Estimates, from a fitted model

For each compound: ML-estimated forbidden gap [eV]; ML-estimated volume per atom [Å³]; ML-estimated characteristic Debye temperature [K]; ML-estimated Young's modulus E [GPa]
RbTa3Se2O12: 3.9 15.2 308 97
Cd4In5KTe12: 1.3 35 144 30.3
La0.96Fe0.94Sr0.06O3: 2.2 12.2 466 202
Li2GeSe2.49S0.51: 2.4 23 239 36.3
O11Sb3Se2Te: 3.6 14.7 277 66
Na2Co3(Bi4O7)4: 2.3 15.4 244 77
Ag5PO4Se (No. 129): 1.7 15.5 215 54
CuPSe3: 1.7 23 188 34.0
Na2Si2Zn3S8: 3.7 22 294 48.1
Ga4Bi3S10: 1.8 24 224 51
LiBaSbS4 (No. 82): 2.6 26 216 35.2
Y2MnNi0.2Co0.8O6: 1.5 11.0 478 191
Ni3Cs2S4: 1.4 24 181 30.6
CuCSN0.9B0.1O0.04: 3.6 17.0 255 37.0
MnBi1.7In0.3Te4: 0.27 31 156 43.6
CdS0.975Te0.025: 2.3 25 214 47.8
AgNbK2Se4: 2.2 30 150 19.7
RbAlSe2: 3.5 31 162 22.2
FeTeHO3: 2.4 12.6 315 68
Tl0.8K0.2Sb3As2Se8: 1.2 27 170 34.2
ZrBa2Te2Se2: 0.71 33 193 54
BaBiTe2.97Se0.03: 0.33 36 164 45.5
Sb2Se2O12F21: 3.9 15.0 184 16.8
AlTl2SbSe4: 1.5 29 138 25.3